Estimated by a model fitted to DFT

According to surrogate HSE06, a nearest-neighbor pair of interstitial Cu and Zr at a La site in hexagonal La2O3 [P-3m1] (remark: shallow levels aren't counted) has a ε(0/-2) referenced to the valence band edge of 4.9 eV.